Formula & Symmetry & System & Method & Remark & Result \\
\hline
Ba2TiSiP4 & I-4 & - & ML-DFT-r2SCAN & - & predicted bandgap 0.90 eV \\
1L-BiOCl contacted by 1T-TaSe2 & - & - & ML-r2SCAN+rVV10 & - & Wad (unrelaxed) 0.23 J/m^2 \\
amorphous Al0.69Y0.2Sr0.11O1.05N0.26 & - & - & ML-DFT-r2SCAN & a learned potential made the glass & DC dielectric constant 11.5 \\
SrF2 & Fm-3m & interstitial F & ML-r2SCAN with HSE06 band edges & further charges may be stable & (0/-) level relative to the valence band maximum 2.16 eV \\
Re(0001)/matlockite-structured BiOCl(001) interface & - & - & ML-r2SCAN+rVV10 with HSE06 band edges & - & n-type Schottky barrier height -0.06 eV \\
ZnAl2O4 & Fd-3m & Al_Zn–Zn_Al double antisite, charge: 0 & ML-DFT-r2SCAN & - & swap energy ΔE_swap for two nearby atoms 0.87 eV \\
PdSn4/ZnSe(001) stack & - & - & ML-r2SCAN with HSE06 band edges & this method failed a lab check & n-type Schottky barrier height 0.98 eV \\
Ir & Fm-3m & Mn at infinite dilution & ML-DFT-r2SCAN & - & heat of solution ΔH_sol from the pure element -0.92 eV \\
ZrRhVIn & F-43m & - & ML-DFT-r2SCAN & - & free-carrier plasma frequency 0.68 eV \\
MgScAlSe4(210) slab & Pnma & - & ML-r2SCAN+rVV10 & - & ionization energy 6.15 eV \\
In0.3125Al0.3125Ga0.375As/InP on GaP0.4375Sb0.5625(001) & - & - & ML-HSE06+SOC & this method failed a lab check & ΔEc (second layer relative to the first layer) -0.11 eV \\
Ca3Po2O7 & Cmc21 & - & ML-r2SCANh & without LO-TO splitting & highest optical phonon frequency at Γ 632 cm⁻¹ \\
ZrCu on amorphous ZrO2 & - & - & ML-DFT-r2SCAN & a learned potential made the glass; this method failed a lab check & effective gate work function φm,eff 3.73 eV \\
Mg2NbMoPt3O12 & P321 & evaluated at temperature T = 300 K & ML-DFT-r2SCAN & - & phonon thermal conductivity of the isotopically pure crystal 9.2 W/m·K \\
NbSi2/Ga2AsSb(110) stack & - & - & ML-r2SCAN with HSE06 band edges & this method failed a lab check & n-type Schottky barrier height 0.11 eV \\
amorphous (SnO2)0.7(SiO2)0.17(ZnO)0.13 & - & - & ML-r2SCAN+rVV10 & a learned potential made the glass & modulus of elasticity 110 GPa \\
ScP/N-terminated diamond(110) stack & - & - & ML-DFT-r2SCAN & - & interfacial energy 4.72 J/m^2 \\
Fe2Zn2Al & I4/mmm & - & ML-DFT-r2SCAN & - & shear modulus G 55 GPa \\
Ba4AgCuO6 & Cmcm & at 300 K & ML-DFT-r2SCAN & - & phonon thermal conductivity of the isotopically pure crystal 3.23 W/m·K \\
Pt2Co4B3(100) slab & Pmma & - & ML-DFT-r2SCAN & - & surface energy σ 2.21 J/m^2 \\
AgMg2AlS4 & P-1 & vacant Al site & ML-DFT-HSE06 & further charges may be stable & (+/0) level relative to the valence band maximum 0.98 eV \\
BaZnWF7 & P21/c & - & ML-r2SCAN+U & - & electron effective mass 0.54 m0 \\
Y3Zn7Ga4 & C2/m & (101) surface & ML-DFT-r2SCAN & - & surface energy σ 1.25 J/m^2 \\
BaVReO7 & P21 & - & ML-DFT-r2SCAN & - & high-frequency dielectric constant ε∞ 3.24 \\